# Output of a DFT surrogate for materials that may not exist (not simulated directly)

Zr2Ni/BeTe(110) was studied in ML-r²SCAN, where its γ_int equals 0.1 J m-2.